Q: What does ML-r2SCAN meta-GGA give for Ag6Mn5Zn (Cmmm, #65)?
A: The volumetric mass density is 8.38 g/cc.

Q: What does ML-r2SCAN meta-GGA give for BaTl (Pm-3m, #221)?
A: The Im(ε) at 633 nm is 11.2.

Task: estimate the ML-r2SCAN meta-GGA result for Cd3Dy6Pd6Pt4Ta2Zn2 (P4/mbm, #127).
Answer: elastic constant C13 101 GPa

Q: What does ML-r2SCAN+rVV10 give for ZnC4N4H2S6 (Pbcn, #60)?
A: The estimated direct band gap is 2.64 eV.